amorphous Ni66La34 oxide was studied in ML-r²SCAN with HSE06's shift (remark: a learned potential made the glass; this method failed a lab check), where its predicted Tauc band gap equals 3.97 eV.

amorphous aluminum lanthanum silicon oxide (La/(Al+La+Si) = 0.13, Si/(Al+La+Si) = 0.11) was studied in ML-r²SCAN with HSE06's shift (remark: a learned potential made the glass; this method failed a lab check), where its predicted Tauc band gap equals 6.41 eV.

Within ML-r²SCAN with HSE06's shift, amorphous Bi–As–Te (14 at.% Bi, 51 at.% As and 35 at.% Te) (remark: a learned potential made the glass; this method failed a lab check) is found to have a predicted Tauc band gap of 0.68 eV.

amorphous aluminum silicon oxide (Si/(Al+Si) = 0.04) was studied in ML-r²SCAN with HSE06's shift (remark: a learned potential made the glass; this method failed a lab check), where its predicted Tauc band gap equals 5.58 eV.

amorphous Sb–Se–S (22 at.% Sb, 76 at.% Se and 2 at.% S) was studied in ML-r²SCAN with HSE06's shift (remark: a learned potential made the glass; this method failed a lab check), where its predicted Tauc band gap equals 1.20 eV.

amorphous Zr–In–Se (64 at.% Zr, 13 at.% In and 23 at.% Se) was studied in ML-r²SCAN with HSE06's shift (remark: a learned potential made the glass; this method failed a lab check), where its predicted Tauc band gap equals 2.56 eV.

amorphous Fe91Ca9 oxynitride with 44% N was studied in ML-r²SCAN with HSE06's shift (remark: a learned potential made the glass; this method failed a lab check), where its predicted Tauc band gap equals 2.96 eV.

Within ML-r²SCAN with HSE06's shift, amorphous In–As–Sb–S (16 at.% In, 46 at.% As, 8 at.% Sb and 30 at.% S) (remark: a learned potential made the glass; this method failed a lab check) is found to have a predicted Tauc band gap of 0.81 eV.

Within ML-r²SCAN with HSE06's shift, amorphous Si-Hf-O (cation ratio Si:Hf = 79:21) (remark: a learned potential made the glass; this method failed a lab check) is found to have a predicted Tauc band gap of 6.41 eV.

Within ML-r²SCAN with HSE06's shift, amorphous SnInWO$_{x}$ (Sn:In:W = 46:36:18) (remark: a learned potential made the glass; this method failed a lab check) is found to have a predicted Tauc band gap of 3.19 eV.

Within ML-r²SCAN with HSE06's shift, amorphous YAlHfO$_{x}$ (Y:Al:Hf = 59:25:16) (remark: a learned potential made the glass; this method failed a lab check) is found to have a predicted Tauc band gap of 5.57 eV.

amorphous Zr-Al-Bi-Hf-O-N (cation ratio Zr:Al:Bi:Hf = 55:26:13:6, N/(N+O) = 0.51) was studied in ML-r²SCAN with HSE06's shift (remark: a learned potential made the glass; this method failed a lab check), where its predicted Tauc band gap equals 2.99 eV.

amorphous Ge–As–Te (10 at.% Ge, 55 at.% As and 35 at.% Te) was studied in ML-r²SCAN with HSE06's shift (remark: a learned potential made the glass; this method failed a lab check), where its predicted Tauc band gap equals 0.70 eV.

Within ML-r²SCAN with HSE06's shift, amorphous HfMgSiO$_{x}$ (Hf:Mg:Si = 56:23:21) (remark: a learned potential made the glass; this method failed a lab check) is found to have a predicted Tauc band gap of 5.78 eV.

amorphous As–Te (28 at.% As and 72 at.% Te) was studied in ML-r²SCAN with HSE06's shift (remark: a learned potential made the glass; this method failed a lab check), where its predicted Tauc band gap equals 0.63 eV.

amorphous Ge–B–Te–S (23 at.% Ge, 40 at.% B, 31 at.% Te and 6 at.% S) was studied in ML-r²SCAN with HSE06's shift (remark: a learned potential made the glass; this method failed a lab check), where its predicted Tauc band gap equals 1.07 eV.

Within ML-r²SCAN with HSE06's shift, amorphous LiSiO$_{x}$ (Li:Si = 55:45) (remark: a learned potential made the glass; this method failed a lab check) is found to have a predicted Tauc band gap of 6.35 eV.

amorphous W–Te–S (17 at.% W, 69 at.% Te and 14 at.% S) was studied in ML-r²SCAN with HSE06's shift (remark: a learned potential made the glass; this method failed a lab check), where its predicted Tauc band gap equals 0.86 eV.

amorphous ZrSiLaO$_{x}$ (Zr:Si:La = 56:22:22) was studied in ML-r²SCAN with HSE06's shift (remark: a learned potential made the glass; this method failed a lab check), where its predicted Tauc band gap equals 5.38 eV.

Within ML-r²SCAN with HSE06's shift, amorphous zirconium aluminum magnesium oxide (Al/(Zr+Al+Mg) = 0.11, Mg/(Zr+Al+Mg) = 0.06) (remark: a learned potential made the glass; this method failed a lab check) is found to have a predicted Tauc band gap of 5.17 eV.

Within ML-r²SCAN with HSE06's shift, amorphous TeHfNbSiO$_{x}$ (Te:Hf:Nb:Si = 46:26:22:6) (remark: a learned potential made the glass; this method failed a lab check) is found to have a predicted Tauc band gap of 3.85 eV.

Within ML-r²SCAN with HSE06's shift, amorphous NbSiLaTaO$_{x}$ (Nb:Si:La:Ta = 72:12:10:6) (remark: a learned potential made the glass; this method failed a lab check) is found to have a predicted Tauc band gap of 4.29 eV.

Within ML-r²SCAN with HSE06's shift, amorphous Cu52Al48 oxide (remark: a learned potential made the glass; this method failed a lab check) is found to have a predicted Tauc band gap of 3.70 eV.

Within ML-r²SCAN with HSE06's shift, amorphous Hf54Al33La7Si6 oxide (remark: a learned potential made the glass; this method failed a lab check) is found to have a predicted Tauc band gap of 5.76 eV.